According to ML-DFT (r2SCAN), the (010) SnCN₂ surface (space group Pmn2₁, No. 31) has a surface formation energy of 0.2 J/m².